Properties predicted by machine learning for possibly hypothetical materials.

Calculations on non-crystalline strontium silicon zirconium oxide (Sr0.65Si0.33Zr0.02O1.35) with ML-r2SCAN (remark: a learned potential made the glass) yield a static dielectric constant of 11.2.
With ML-r2SCAN, we obtain for Nb2O7Sr2 (Cc, #9) a static permittivity of 72.